# ML estimates for real and hypothetical materials (not first-principles results)

Within ML-GW (G₀W₀@r2SCAN), Ge1 Mn2 Se4 (space group I-4, No. 82) is found to have an estimated VBM–CBM gap of 2.20 eV.
Within ML-DFT-r2SCAN, Co1 Mg1 Pr4 (space group F-43m, No. 216) is found to have a modulus of rigidity (G) of 17.5 GPa.
Mg3Ir4As4 (space group Pm) was studied in ML-DFT-HSE06, where its estimated VBM–CBM gap equals 0.00 eV.
the GaAs1−xSbx (x = 0.0625)/AlP interface on a (001) GaAs substrate was studied in ML-HSE06 + spin-orbit coupling (remark: this method failed a lab check), where its valence-band offset (GaAs0.9375Sb0.0625 minus AlP) equals 1.05 eV.
an orthorhombic YF3(010)/cubic AlP(110) stack was studied in ML-r2SCAN+rVV10 with HSE06 band edges, where its valence-band offset (YF3 minus AlP) equals -5.72 eV.
Ga5 La1 Pd2 (space group Immm, No. 71) was studied in ML-DFT-r2SCAN, where its modulus of rigidity (G) equals 39.9 GPa.
F12 Sn3 Sr1 (space group P21, No. 4) was studied in ML-DFT-r2SCAN, where its estimated VBM–CBM gap equals 4.09 eV.
Within ML-r2SCAN+rVV10, the Au3 Br2 Cl4 Tl3 (001) surface (space group P21, No. 4) is found to have an IP of 6.13 eV.
Within ML-DFT-r2SCAN, Y0.47Si0.34Zr0.19O1.77 glass (remark: a learned potential made the glass) is found to have a static k value of 14.0.
Ag1 O18 Ra1 S2 Y8 (space group P-1, No. 2) was studied in ML-DFT-HSE06, where its estimated VBM–CBM gap equals 1.63 eV.
Within ML-DFT-r2SCAN, the Be17 Hf2 (01-12) surface (space group R-3m, No. 166) is found to have an E_surf of 2.75 J m⁻².
Within ML-DFT-r2SCAN, Co0.59Cu0.26Ni0.15 glass (remark: a learned potential made the glass) is found to have a formation energy E_f of 0.16 eV atom⁻¹.
Within ML-r2SCAN with HSE06 band edges, Si(001) with a Ni2P overlayer (remark: this method failed a lab check) is found to have an Ec − EF at the interface of 0.55 eV.
Within ML-DFT-r2SCAN, AgRa5F12 (space group P1) is found to have an E_f of -3.54 eV atom⁻¹.
Within ML-r2SCAN, quasi-harmonic to first order, C2 Ga1 Pd1 Ta3 Zr3 (space group Pm-3m, No. 221) is found to have an average linear CTE at 300 K (r2SCAN) of 6.0 ppm/°C.
the NiSi2(111)–ZrS2 monolayer interface was studied in ML-r2SCAN+rVV10, where its unrelaxed W_sep equals 0.72 J m⁻².